Machine-learning estimates for materials that may not exist (not calculations).

[ML-r²SCAN+rVV10] AsTeS2 in P1, no. 1, interchange of one Te atom and one S atom, charge: 0: energy to exchange two nearby atoms = 0.20 eV
[ML-r²SCAN] In20Si21Ag15Ge14 in C2221, Si and In on each other's sites, charge: 0: energy to exchange two nearby atoms = 0.19 eV
[ML-r²SCAN] MgMnGe in P4/nmm, Mg and Mn on each other's sites, charge: 0: energy to exchange two nearby atoms = 0.96 eV
[ML-r²SCAN] Y3As2Te in I4/mmm, Te and Y on each other's sites, charge: 0: energy to exchange two nearby atoms = 7.22 eV
[ML-r²SCAN] CaYZn in I4mm, no. 107, interchange of one Zn atom and one Ca atom, charge: 0: energy to exchange two nearby atoms = 1.55 eV
[ML-r²SCAN] Y2CdGa3Ge in P-3m1, no. 164, interchange of one Ga atom and one Ge atom, charge: 0: energy to exchange two nearby atoms = 0.15 eV
[ML-r²SCAN] Y2Mg6Zn2PdAu2 in P63/mmc, no. 194, interchange of one Au atom and one Y atom, charge: 0: energy to exchange two nearby atoms = 2.15 eV
[ML-r²SCAN] CoNiSi4 in P4/mmm, Co and Ni on each other's sites, charge: 0: energy to exchange two nearby atoms = 0.03 eV
[ML-r²SCAN] TiV2Rh3 in P4/mmm, no. 123, interchange of one Rh atom and one Ti atom, charge: 0: energy to exchange two nearby atoms = 0.81 eV
[ML-r²SCAN] La2YAlN in P4/mmm, no. 123, interchange of one Al atom and one La atom, charge: 0: energy to exchange two nearby atoms = 3.53 eV
[ML-r²SCAN] ordered Zn0.5Cd0.5S in R3m, no. 160, interchange of one Cd atom and one Zn atom, charge: 0: energy to exchange two nearby atoms = -0.14 eV
[ML-r²SCAN] Fe2Rh6Pt in C2/m, no. 12, interchange of one Rh atom and one Pt atom, charge: 0: energy to exchange two nearby atoms = -0.16 eV